| formula | symmetry | method | constringence |
|---|---|---|---|
| Bi2MgP2S6 | C2/c | ML-r2SCAN shifted to the HSE06 gap | 7.3 |
| Fe3AuBrCl3O4 | P1 | ML-r2SCAN+rVV10 shifted to the HSE06 gap | 6.9 |
| Ba5Al3F19 | I4/m | ML-r2SCAN shifted to the HSE06 gap | 107 |
| C6H8Sb2O2 | P-1 | ML-r2SCAN+rVV10 shifted to the HSE06 gap | 12.1 |
| TmAsO4 | I-4 | ML-r2SCAN shifted to the HSE06 gap | 59.6 |
| Rb4EuTl3O8 | Cmcm | ML-r2SCAN shifted to the HSE06 gap | 13.2 |
| Sr2H3Cl | P-3m1 | ML-r2SCAN shifted to the HSE06 gap | 16.6 |
| Pb3(VS4)Br3 | R3m | ML-r2SCAN shifted to the HSE06 gap + SOC | 6.9 |
| CoVO4 | C2/m | ML-r2SCAN+U shifted to the HSE06 gap | 11.4 |
| ScRhF6 | R-3 | ML-r2SCAN shifted to the HSE06 gap | 38.8 |
| KHP2O6 | C2/c | ML-r2SCAN shifted to the HSE06 gap | 84 |
| SrCrTi(AsO4)3 | R3c | ML-r2SCAN+U shifted to the HSE06 gap | 30.8 |
| Tl2CoF4 | I4/mmm | ML-r2SCAN shifted to the HSE06 gap | 28.5 |
| BaAlBP2O9 | P-1 | ML-r2SCAN+U shifted to the HSE06 gap | 85 |
| Ba2SrZr2O7 | I4/mmm | ML-r2SCAN shifted to the HSE06 gap | 36.5 |
| BaTcH9 | P6_3/mmc | ML-r2SCAN shifted to the HSE06 gap | 28.4 |